Sr8Ga3Si3Ge9Ru (I4mm) was studied in ML-DFT (r2SCAN), where its estimated bandgap energy equals 0.00 eV. Within ML-r2SCAN+U, Y2Cr6Fe3B8O28 (P-1) is found to have an estimated bandgap energy of 1.43 eV. Within ML-r2SCAN+rVV10, Ra2C14Ga3 (P-1) is found to have an estimated bandgap energy of 0.00 eV. BaMg2P2 (Pnma) was studied in ML-DFT (r2SCAN), where its estimated bandgap energy equals 1.40 eV.